Machine-learning estimates, not calculations

- ZrW₂(110) on top of Hf₅Si₃(101̄0): estimated r²SCAN+rVV10 work of separation 6.04 J/m²
- Cd(0001)–rock salt-type TaC(001) interface: estimated r²SCAN+rVV10 (remark: this method has passed no lab check, and failed one on pairs that react) work of separation 1.13 J/m²
- Pbca PdSe2(001) on F-43m GaAs(100): estimated r²SCAN+rVV10 work of separation 0.54 J/m²
- Fddd TiSi2(001) on Pm-3m TaIr3(111): estimated r²SCAN+rVV10 work of separation 5.13 J/m²
- KPrTe₂(101̄4) on top of PbS(100): estimated r²SCAN+rVV10 work of separation 0.45 J/m²
- Pnma SrTa2O6(100) on Pnma Sb2S3(100): estimated r²SCAN+rVV10 work of separation 0.56 J/m²
- HfO₂(001) [Pbca] on top of KCl(100): estimated r²SCAN+rVV10 work of separation 0.6 J/m²
- Fddd TiGe2(111) on I4/mmm TiAl3(101): estimated r²SCAN+rVV10 work of separation 2.8 J/m²
- RuP₂(010) on top of SiO₂(101) [I4̄2d]: estimated r²SCAN+rVV10 work of separation 1.78 J/m²
- Pm-3m VIr3(110) on R-3m RbHoO2(10-14): estimated r²SCAN+rVV10 (remark: this method failed a lab check: work of separation) work of separation 1.62 J/m²
- P63/mcm Mn5Ge3(10-10) on Cmcm CaTi2O4(001): estimated r²SCAN+rVV10 work of separation 1.56 J/m²
- AlTi₄N₃(0001) on top of HfSi(001): estimated r²SCAN+rVV10 work of separation 3.7 J/m²
- NiAl(110)–δ-MoN-type MoN(0001) interface: estimated r²SCAN+rVV10 (remark: this method has passed no lab check, and failed one on pairs that react) work of separation 2.89 J/m²
- NiAl(110)–rutile-type SnO₂(101) interface: estimated r²SCAN+rVV10 (remark: this method failed a lab check: a work of adhesion's change between two substrates) work of separation 2.46 J/m²
- Ir(111)–C49-type HfSi₂(111) interface: estimated r²SCAN+rVV10 (remark: this method has passed no lab check, and failed one on pairs that react) work of separation 4.54 J/m²
- Pb₂O₃(101̄) on top of tetragonal GeO₂(100): estimated r²SCAN+rVV10 work of separation 0.98 J/m²
- Y₂BiO₂(101) on top of CoPt(100): estimated r²SCAN+rVV10 work of separation 2.36 J/m²
- P6/mmm VB2(10-11) on P-6m2 TaN(10-10): estimated r²SCAN+rVV10 work of separation 2.09 J/m²
- Fm-3m ScSb(100) on Fm-3m Ir2P(100): estimated r²SCAN+rVV10 work of separation 3.28 J/m²
- Cu₂MgSiSe₄(010) on top of Cu₃PSe₄(010): estimated r²SCAN+rVV10 work of separation 0.69 J/m²
- Sr(001)–MnP-type NiGe(111) interface: estimated r²SCAN+rVV10 (remark: this method has passed no lab check, and failed one on pairs that react) work of separation 1.8 J/m²
- rhombohedral Ga₂O₃(011̄2) on top of Ca₃Ti₂O₇(110): estimated r²SCAN+rVV10 work of separation 1.91 J/m²
- TiIr₃(111) on top of YCrO₃(110): estimated r²SCAN+rVV10 (remark: this method failed a lab check: work of separation) work of separation 2.27 J/m²
- Mo₃Ga(111) on top of NiMnSb(111): estimated r²SCAN+rVV10 work of separation 4.29 J/m²
- MoN(101̄0) on top of IrSi(101): estimated r²SCAN+rVV10 work of separation 2.93 J/m²
- Nb₅Se₄(100) on top of Re(101̄0): estimated r²SCAN+rVV10 work of separation 2 J/m²
- LaPb₃(100) on top of SiO₂(001) [P4₁2₁2]: estimated r²SCAN+rVV10 (remark: this method failed a lab check: work of separation) work of separation 1.96 J/m²
- Cu(001)–TiAl-ended antiperovskite-type Ti₃AlN(111) interface: estimated r²SCAN+rVV10 (remark: this method has passed no lab check, and failed one on pairs that react) work of separation 3.95 J/m²
- Cu₂SnTe₃(010) on top of CaB₂O₄(001): estimated r²SCAN+rVV10 (remark: this method failed a lab check: work of separation) work of separation 0.26 J/m²
- CuAl(001) on top of Xe(100): estimated r²SCAN+rVV10 (remark: this method failed a lab check: work of separation) work of separation 0.25 J/m²
- NiGe(001) on top of AlB2-type YSi₂(101̄1): estimated r²SCAN+rVV10 work of separation 2.05 J/m²
- Hg₃S₂Cl₂(100) on top of Ba₃In₂O₆(001): estimated r²SCAN+rVV10 work of separation 0.79 J/m²